Neural-network predictions

We ran ML-r2SCAN+rVV10 on Rb3BiAs2 in Ibam (temperature: 300) and found that its mean lattice thermal conductivity with one isotope of each element at 300 K by the Boltzmann equation in r2SCAN is 0.43 W/(m K). We ran ML-hybrid DFT (HSE06) on Cs$_{6}$As$_{2}$TeSe$_{3}$S$_{4}$ in #2 and found that its predicted band gap is 2.47 eV. We ran ML-DFT (r2SCAN) on a dilute Sc dopant in platinum (Pt) and found that its heat of solution from its element is -4.37 eV. We ran ML-DFT (r2SCAN) on melt-quenched amorphous Fe-P-Co (7 at.% P and 3 at.% Co, balance Fe) (remark: a learned potential made the glass) and found that its density is 7.47 g/cm³. We ran ML-DFT (r2SCAN) on Li$_{3}$IO$_{4}$ in #167 and found that its predicted band gap is 2.96 eV. When C on As's site in Mg2SnSiAs4 in I-4 is calculated with ML-hybrid DFT (HSE06) (remark: further charges may be stable), the transition level above valence band (0/-1) is 0.11 eV. We ran ML-DFT (r2SCAN) on SrLaSc$_{3}$O$_{7}$ in #35 and found that its hole mass is 2.53 m_e. When Fm-3m Ag(110) on F-43m GaP(110), fit 2 is calculated with ML-r2SCAN+rVV10 with HSE06 band edges (remark: this method failed a lab check), the electron barrier is 1.36 eV. We ran ML-r2SCAN+rVV10 with HSE06 band edges on monolayer WSSe (S side down) on Mo(110) (remark: this method failed a lab check) and found that its electron barrier is 0.62 eV. When the ML HfS$_{2}$/In (001) interface is calculated with ML-r2SCAN+rVV10 with HSE06 band edges (remark: this method failed a lab check), the electron barrier is 0.27 eV. We ran an ML model of the study of adsorption in HSE06+D4 (starting from r2SCAN's structures) on a (001) slab of Mg$_{14}$ZnAlO$_{16}$ in #47 and found that its adsorption energy of N by HSE06+D4 is 0.11 eV. When V$_{2}$Pt$_{4}$Al$_{3}$ in #64 is calculated with ML-DFT (PBEsol), the energy of formation is -0.74 eV per atom. We ran an ML model of a learned potential on glassy Ta-Si-Sc-O (cation ratio Ta:Si:Sc = 35:33:32) and found that its density is 4.70 g/cm³. When Fm-3m SnTe(100) on F-43m CuBr(110) is calculated with ML-r2SCAN+rVV10 with HSE06 band edges, the valence offset (film less substrate) is 1.04 eV. We ran ML-DFT (r2SCAN) on the Te impurity in Cu at T = 500 K and found that its free energy of segregation to grain boundaries is -0.96 eV. We ran ML-DFT (r2SCAN) on the (110) surface of Li3Zn4VO8 in P-4 and found that its ionization potential is 5.78 eV. When YZrNbO$_{6}$ in #14 is calculated with ML-PBE0 (remark: without LO-TO splitting), the top optical phonon is 816 cm⁻¹. We ran ML-DFT (r2SCAN) on BAs (001) covered by TaAl$_{3}$ and found that its interface energy is 1.36 J/m². When a (100) slab of BaSnSb$_{2}$ in #140 is calculated with ML-r2SCAN+rVV10, the surface energy is 0.55 J/m². When orthorhombic TaNi$_{3}$ (100)/tetragonal SrHCl (001) is calculated with ML-r2SCAN+rVV10 with HSE06 band edges (remark: this method failed a lab check), the electron barrier is 1.83 eV. We ran ML-hybrid DFT (HSE06) on the (10-10) surface of As2Te3 in P63cm (from the bulk band edges) and found that its ionization potential is 4.97 eV. We ran ML-hybrid DFT (HSE06) on Cu4ZrO4 in P21/c and found that its electronic permittivity is 5.53. When Zr$_{2}$Sc$_{4}$Cu$_{3}$Se$_{3}$ in #58 is calculated with ML-DFT (r2SCAN), the predicted band gap is 0.00 eV. We ran ML-r2SCAN+rVV10 with HSE06 band edges on monolayer PdS2 on RuAl(110) (remark: this method failed a lab check) and found that its electron barrier is 0.83 eV. We ran ML-HSE06 with spin–orbit coupling on the interface of In$_{0.4375}$Al$_{0.4375}$Ga$_{0.125}$As$_{0.0625}$P$_{0.9375}$ with In$_{0.1875}$Al$_{0.8125}$As$_{0.75}$Sb$_{0.25}$, (001) orientation, at the in-plane lattice constant of GaAs (remark: this method failed a lab check) and found that its hole barrier from the first layer into the second is -0.79 eV. When the cubic NaCl (110)/orthorhombic Si$_{2}$N$_{2}$O (110) heterointerface, lattice match 2 is calculated with ML-r2SCAN+rVV10 with HSE06 band edges, the valence offset (film less substrate) is -1.06 eV. When a (10$\bar{1}$4) slab of Ti$_{7}$MoN$_{8}$ in #160 is calculated with ML-RPBE, the adsorption energy of O by RPBE is -1.11 eV. When a film of orthorhombic ScSi (001) on hexagonal GaS (0001) is calculated with ML-r2SCAN+rVV10 (remark: this method failed a lab check), the work of separation is 0.44 J/m². When a (0001) slab of Sb$_{2}$Te$_{2}$O in #166 is calculated with ML-r2SCAN+rVV10, the ionization potential is 4.91 eV. When MgRu$_{2}$Ge$_{2}$ in #127 is calculated with ML-DFT (r2SCAN), the predicted band gap is 0.00 eV. We ran ML-DFT (PBEsol) on a (120) slab of CuNb$_{4}$Ge$_{4}$ in #87 and found that its surface energy is 1.77 J/m².